ML estimates for real and hypothetical materials

We ran ML-r2SCAN, quasi-harmonic to first order on TlRaO3 [I4/mcm] and found that its α_V/3 at 300 K (r2SCAN) is 19.3 ×10⁻⁶ K⁻¹.
We ran ML-r2SCAN, quasi-harmonic to first order on Rh2VMn3 [R-3m] and found that its α_V/3 at 300 K (r2SCAN) is 11.0 ×10⁻⁶ K⁻¹.
We ran ML-r2SCAN, quasi-harmonic to first order on Hf6Zr2Ga21C8 [Pmmn] and found that its α_V/3 at 300 K (r2SCAN) is 10.1 ×10⁻⁶ K⁻¹.
We ran ML-r2SCAN, quasi-harmonic to first order on Y2Ge2O7 [P21/c] and found that its α_V/3 at 300 K (r2SCAN) is 2.2 ×10⁻⁶ K⁻¹.
When NiAlPSe [R3m] is calculated with ML-r2SCAN, the average linear thermal expansion coefficient at 300 K is 6.3 ×10⁻⁶ K⁻¹.
When Zr7Mn4Al4Ni2B7 [P-3m1] is calculated with ML-r2SCAN, quasi-harmonic to first order, the α_V/3 at 300 K (r2SCAN) is 8.4 ×10⁻⁶ K⁻¹.
When WMnPd14 [P4/mmm] is calculated with ML-r2SCAN, quasi-harmonic to first order, the α_V/3 at 300 K (r2SCAN) is 11.7 ×10⁻⁶ K⁻¹.
We ran ML-r2SCAN, quasi-harmonic to first order on Si4Sn3GePt20 [Imm2] and found that its α_V/3 at 300 K (r2SCAN) is 9.1 ×10⁻⁶ K⁻¹.
When K18Zn9Sn6P23 [R3m] is calculated with ML-r2SCAN+rVV10, quasi-harmonic to first order, the α_V/3 at 300 K (r2SCAN) is 16.9 ×10⁻⁶ K⁻¹.
We ran ML-r2SCAN, quasi-harmonic to first order on BaMoSe4 [P-1] and found that its α_V/3 at 300 K (r2SCAN) is 18.8 ×10⁻⁶ K⁻¹.
When BaMg3VPb2O7 [Cmm2] is calculated with ML-r2SCAN, quasi-harmonic to first order, the α_V/3 at 300 K (r2SCAN) is 10.2 ×10⁻⁶ K⁻¹.
We ran ML-r2SCAN on Y6Mg5Ge [Cmmm] and found that its average linear thermal expansion coefficient at 300 K is 13.2 ×10⁻⁶ K⁻¹.